formula, space group, system, theory, result
monoclinic FeAgSi2O6, C2/c, 300 K, ML-r2SCAN+U, median group velocity vg of the heat carriers 2.82 km s⁻¹
PtTiSe3, P3, -, ML-r2SCAN+rVV10, energy of cohesion 4.72 eV atom⁻¹
triclinic C12H18Ag4F4N4, P-1, -, ML-HSE, predicted Eg^dir 4.59 eV
orthorhombic Ca3HgO4, Pmn21, 300 K, ML-r²SCAN, ω at 90% κph accumulation 214 cm-1